Estimates for ideal, clean interfaces

| Formula | Method | Remark | Interfacial work of separation [J/m2] |
|---|---|---|---|
| Ta(110) on TiSi2(111) (C49 structure) | ML-predicted r²SCAN+rVV10 | this method has passed no lab check, and failed one on pairs that react | 3.94 |
| NdS(100) [Fm-3m] deposited on Rb2TeCl6(110) [Fm-3m] | ML-predicted r²SCAN+rVV10 | this method failed a lab check: work of separation | 0.95 |
| P4/mmm SrNb4O6(001) on Fm-3m NaH(100) | ML-predicted r²SCAN+rVV10 | this method failed a lab check: work of separation | 1.06 |
| Zn(0001) [P63/mmc] deposited on CoSi2(111) [Fm-3m] | ML-predicted r²SCAN+rVV10 | - | 1.81 |
| FeB(110) [Pnma] deposited on Sr2TiO4(001) [I4/mmm] | ML-predicted r²SCAN+rVV10 | this method failed a lab check: work of separation | 1.39 |
| Fm-3m Au(100) on P-3m1 Sc2C(01-11) | ML-predicted r²SCAN+rVV10 | - | 2.85 |
| Pd16S7(110) [I-43m] deposited on ZrS3(001) [P21/m] | ML-predicted r²SCAN+rVV10 | this method failed a lab check: work of separation | 1.16 |
| Fm-3m Ni(100) on Pm-3m AuZn(111) | ML-predicted r²SCAN+rVV10 | - | 3.23 |